Estimates for ideal, clean interfaces

At the ML-estimated r2SCAN+rVV10 level, cubic iridium(100)/cubic sodium(110) shows a work of separation (WoS) of 2 J/m^2. According to ML-estimated r2SCAN+rVV10, orthorhombic ruthenium diboride (110)/rhombohedral nickel subsulfide (10-11) has a work of separation (WoS) of 2 J/m^2.